Surrogate-model predictions

According to ML-predicted r²SCAN+rVV10, Pnnm CrB4(001) on R-3c TeO3(01-12) (remark: this method failed a lab check: work of separation) has a work of separation of 4.09 J m-2.
According to ML-predicted r²SCAN+rVV10, a hexagonal Ti5Si3(0001)/cubic HfMo2(100) junction has a work of separation of 4.3 J m-2.